This thesis concerns AlGd2, which has an ML-estimated elastic constant c11 of 80 GPa.